At the ML-DFT (r2SCAN) level, a (310)-oriented surface of thorium ruthenium antimonide (Th$_4$Ru$_7$Sb$_6$) (Im$\bar{3}$m, cubic) shows a γ$_{surf}$ of 1.40 J m-2. According to ML-DFT (r2SCAN), the Ti$_2$AlC/InAlAs$_2$ (110) interface has an interface energy E$_{int}$ of 0.24 J m-2. At the ML-DFT (r2SCAN) level, the (010) surface of V7N2Al2 (C2/m) shows a γ$_{surf}$ of 2.47 J m-2. At the ML-HSE06 with spin–orbit coupling level, the interface of In$_x$Ga$_{1-x}$As (x = 0.5625) with Si$_{1-x}$Sn$_x$ (x = 0.03125), strained to GaAs (110) (remark: this method failed a lab check) shows a valence band lineup (first layer measured from the second layer) of 0.28 eV. According to ML-DFT (r2SCAN), melt-quenched amorphous Al$_{0.45}$Y$_{0.29}$Si$_{0.19}$Sr$_{0.07}$O$_{1.56}$ (remark: a learned potential made the glass) has a predicted E$_g$ including tail states of 4.37 eV. According to ML-r2SCAN+rVV10, a (100)-oriented surface of lithium magnesium aluminum selenide (LiMgAlSe$_3$) (Cc, monoclinic) has an IP of 6.26 eV. According to ML-r2SCAN+rVV10, Cu (001) on Sc$_2$O$_3$ (110) (bixbyite structure) (remark: this method failed a lab check) has a separation work of 1.14 J m-2. At the ML-DFT (r2SCAN) level, a (001)-oriented surface of lithium iron antimonide (LiFeSb) (P4/nmm, tetragonal) shows a Cl adsorption energy (r2SCAN) of -1.03 eV. According to ML-hybrid DFT (HSE06), a Br-on-Se substitution in Mn$_4$OSe$_3$ (R3m, rhombohedral) (remark: further charges may be stable) has a transition level ε(+/0) measured from the VBM of 1.97 eV. At the ML-DFT (r2SCAN) level, CaLa3MgSi3 (Pmm2) shows a shear modulus of 37.5 GPa. At the ML-r2SCAN+rVV10 level, FeBr$_2$ in bilayer form (remark: this method failed a lab check) shows a work of adhesion (W$_{ad}$) of 0.214 J m-2. According to ML-r2SCAN+rVV10, GaAlSbSe (P-3m1) has a B$_0$ of 33.3 GPa.